Machine-learning estimates

## CeMnFeB6 [Pmmm]
ML-r²SCAN results
VLT (10 nm film): 23.8 %

## Re5Cr4Ru [P4/mmm]
ML-r²SCAN results
VLT (10 nm film): 11.6 %

## Au3 Ga2 Pt5 Si4 [#47]
ML-r²SCAN results
VLT (10 nm film): 26.9 %

## Ge4 Pt3 Sc2 Ti1 [#115]
ML-r²SCAN results
VLT (10 nm film): 21.1 %